Machine-learning estimates, not calculations

Crystal  Functional  Remark  Work of separation [J/m²]
hexagonal PtSb(10-10)/cubic ZnSe(110)  surrogate r2SCAN+rVV10  this method failed a lab check: work of separation  0.6
cubic BP(110)/trigonal CaI2(0001)  surrogate r2SCAN+rVV10  -  0.2
In(101) on top of Ta2Si(112) (CuAl2 structure)  surrogate r2SCAN+rVV10  this method has passed no lab check, and failed one on pairs that react  2.27
Fm-3m HgPo(110) on P63/mcm Mn5Ge3(10-10)  surrogate r2SCAN+rVV10  -  1.49
Ag(001) on MoN-ended MoN(11−20) (δ-MoN structure)  surrogate r2SCAN+rVV10  this method has passed no lab check, and failed one on pairs that react  2.24
Pnnm RuP2(001) on P3121 GeO2(10-10)  surrogate r2SCAN+rVV10  -  2.84
cubic MgS(100)/cubic Rb2Se(110)  surrogate r2SCAN+rVV10  -  0.37
Cmcm ScSi(111) on Fm-3m Pt(111)  surrogate r2SCAN+rVV10  -  4.43
trigonal Ni2In3(0001)/monoclinic ZrSe3(001)  surrogate r2SCAN+rVV10  this method failed a lab check: work of separation  0.78
CoAl(110) on top of Nb2C(01−12) (anti-CdI2 structure)  surrogate r2SCAN+rVV10  this method has passed no lab check, and failed one on pairs that react  3.33
Pb(001) on VSi2(0001) (C40 structure)  surrogate r2SCAN+rVV10  this method has passed no lab check, and failed one on pairs that react  1.38
cubic ZnS(110)/monoclinic InNbO4(110)  surrogate r2SCAN+rVV10  -  1.22